CuBiGa2 (space group Fm-3m) was studied in ML-r2SCAN meta-GGA, where its ε_2^inter(1.25 eV) equals 59.

Within ML-r2SCAN meta-GGA, MgRh6O4 (space group P-6m2) is found to have a volume-normalized absorption cross section of a small nanosphere in water (400–700 nm) of 17 μm²/μm³.

La2AgAl7 (space group P4mm) was studied in ML-r2SCAN meta-GGA (remark: probably metallic, and in good metals electrons carry most of the heat), where its κ_min equals 0.9 W/m·K.

Within ML-r²SCAN+U, Co(H2PO4)3 (space group R-3c) is found to have a predicted E_g^dir of 3.3 eV.

Within ML-r²SCAN+rVV10, V(SeO3)Cl (space group Pbca) is found to have a F_vib including zero-point energy at 298 K of 31 meV atom⁻¹.

K2Se2O8 (space group P2_1/c) was studied in ML-r2SCAN meta-GGA, where its maximum polar-mode LO frequency ω_LO equals 1007 1/cm.

Within ML-r2SCAN meta-GGA, potassium germanide (space group P-43n) is found to have a predicted derivative of the band gap with respect to ln V of -1.8 eV.

Within ML-r²SCAN with HSE06 band edges, a P interstitial in ordered Be2HgGe3As4.5P1.5 (space group C2) (remark: further charges may be stable) is found to have a (1-/0) acceptor level below the conduction band of 0.6 eV.